Properties predicted by machine learning (not calculations).

According to ML-DFT (r2SCAN), CdSe (10-10) with a RuAl overlayer has an interfacial energy σ of 0.93 J/m².